Surrogate-model predictions for real and hypothetical materials:

rhombohedral CaUAs2 (R-3m, no. 166), migration of the As vacancy, path: the easiest by ML-r²SCAN on a learned potential's paths → E_mig 1.9 eV
triclinic Y3InSi4Te9Se3 (P-1, no. 2) by ML-DFT-r2SCAN → effective mass of electrons 0.9 m_0